About these data: all values are estimated by a machine-learned model of the named method and are neither calculated nor measured. Some random noise has been added.

Note that the ML-predicted hybrid DFT (HSE06) overall cluster binding energy (all species neutral, positive when more stable than the fully separated parts) for a single SAs3V defect in Si is 8.43 eV.
In the case of Ag on Si's site next to N on Si's site in diamond cubic Si (Fd-3m), the binding energy E$_b$ for neutral defects (isolated defects minus complex) from ML-predicted hybrid DFT (HSE06) is 2.2 eV.
In the ML-predicted hybrid DFT (HSE06) description of the complex formed by boron on a lattice site and sulfur at an interstitial site in silicon-I, the pair binding energy (positive means attraction) for neutral pair from neutral constituents is about 1.0 eV.
For the complex formed by cobalt at a substitutional site and tantalum at a substitutional site in diamond-cubic germanium (No. 227), the binding energy (positive if they attract) (between neutral defects) expected from ML-predicted hybrid DFT (HSE06) is 2.07 eV.
With ML-predicted hybrid DFT (HSE06), the incremental binding energy (separate cluster and interstitial minus the combined complex, all neutral) for interstitial B attached to a vacant site bordered by three As in substitutional positions in diamond cubic silicon (Fd-3m, cubic) is about 5.0 eV.
With the ML-predicted hybrid DFT (HSE06) functional, the pairing energy for neutral defects (> 0 is attractive) for the Mg_Si–Se_Si center in Si works out to about 3.0 eV.
If ML-predicted hybrid DFT (HSE06) is used for substitutional Mg adjacent to an interstitial Fe atom (Mg_{Si}–Fe_{i}) in silicon-I, the resulting pair binding energy (neutral pair from neutral constituents, positive = bound) is 2.0 eV.
We consider a Cd-for-Si substitution neighboring a Ba-for-Si substitution in zinc blende Si$_{0.5}$Ge$_{0.5}$ (F-43m, atomically ordered alloy), for which the ML-predicted hybrid DFT (HSE06) binding energy (positive if they attract) (between neutral defects) is 1.2 eV.
Modelling a Zrᵢ-Clᵢ pair in diamond cubic Si with ML-predicted hybrid DFT (HSE06), one finds that the binding energy (positive if they attract) (between neutral defects) is 0.4 eV.
Our ML-predicted hybrid DFT (HSE06) estimate of the incremental interstitial binding energy for Mn at an interstitial site bound to a vacant site bordered by four S in substitutional positions in Si (remark: all defects neutral) is 0.3 eV.
Estimated binding energy (positive if they attract) (between neutral defects) for a Li–W defect pair (Li_{i}–W_{Si}) in zinc-blende SiGe (F-43m, No. 216, long-range-ordered alloy) (ML-predicted hybrid DFT (HSE06)): 1.2 eV.
In the case of a vacancy with three N and one Sb on neighbouring lattice sites in diamond cubic Si (Fd-3m) (remark: all defects neutral), the overall binding energy from ML-predicted hybrid DFT (HSE06) is 9.70 eV.
According to ML-predicted hybrid DFT (HSE06), the pairing energy for neutral pair from neutral constituents (positive if bound) for the Li–Zn complex (Li$_{\mathrm{i}}$–Zn$_{\mathrm{i}}$) in zinc-blende SiGe (F$\bar{4}$3m, an ordered alloy) equals 0.9 eV.
